Estimates, from a fitted model

Table. ML-estimated formation enthalpy [eV per atom].
Cs2ReH6, -0.21
TmCrGe3, -0.45
SrAsS3, -1.11
Ru2Cu, 0.11
MnS3, -0.58
Ti2Ru3Si, -0.85
SnTe2, -0.21
YbAu5, -0.39
BaFe2S4, -1.11
Sc8Nb2C3N2, -0.98
RbH2ClO, -1.49
CaWO3 (Pm-3m, #221), -2.57
DyPBr2N2, -1.44
KSc, 0.11
Ag3MoNO3, -0.73
WO2F2 (tungsten dioxydifluoride), -2.42
SbF5 (antimony(V) fluoride), -2.26
LaGe13, -0.10
Co2SiH2O5, -1.80
MoPd3, -0.08
CaCoBr2Cl2, -1.65
KEr4P3O14, -3.40
PtI2, -0.16
Sr2Pt3S8 (R-3m, #166), -0.93